ML-r2SCAN meta-GGA predicts that VCo5Al4 in Immm has an estimated bandgap of 0.0 eV.